ML-r²SCAN predicts that SbOF3 (#19) has an atomisation energy per atom of 3.75 eV per atom.
ML-r2SCAN+U gives Mn2RaBaAs2P2O16 (#12) an electron DOS mass mde of 6.9 m_e.
ML-r²SCAN gives TaSbO4 (I41md) (at 300 K) an upper cut-off frequency enclosing 90% of the integrated spectral thermal conductivity κ(ω) of 228 1/cm.
ML-r²SCAN gives Pd4WSc3 (#139) a 11 component of the elastic stiffness tensor in Voigt notation of 189 GPa.
ML-HSE predicts that CeTlTe2 (#166) has an electronic contribution to the polarizability of 25.2 Å³ per formula unit.
ML-r²SCAN gives Pt6Zn5Ca3Sr6 (#147) a vibrational contribution to the free energy at 600 K of -228 meV atom⁻¹.
ML-r2SCAN+rVV10 predicts that RbH3C2O2Cl2 (P-1) has a highest Γ-point LO phonon wavenumber of 3479 1/cm.
ML-r²SCAN gives Cu2ZnSc8 (#12) a reflectivity (650 nm) of 55.5 %.
ML-r²SCAN predicts that CuNi3Co3 (#191) has a square root of the mean-square Fermi velocity of 4.41 ×10⁵ m/s.
ML-r²SCAN predicts that RbZr5Sb3 (#193) has a vibrational contribution to the free energy at 200 K of -2.6 meV atom⁻¹.
ML-r2SCAN+SOC predicts that InLiRb2Br6 (#225) has a spin-splitting coefficient αCB of 0.0000 eV Å.
ML-r²SCAN gives V3MnNpEuP4O20 (#6) an imaginary part of the interband dielectric function at 0.5 eV of 2.10.
ML-r2SCAN+U predicts that V4MnO12 (#4) has a separation between the lowest conduction band and the next one of the same spin of 0.03 eV.
ML-r²SCAN predicts that Pd4Zr3Sb4 (#215) has a Young modulus of 127 GPa.
ML-r2SCAN+rVV10 gives SbPSe2 (R3m) a vibrational contribution to the free energy at 200 K of -4.1 meV atom⁻¹.
ML-r2SCAN+rVV10 with HSE06 band edges gives a film of P-6m2 LiPd(10-10) on C2/m MgMoO4(010) (remark: this method failed a lab check) a φBp of 4.35 eV.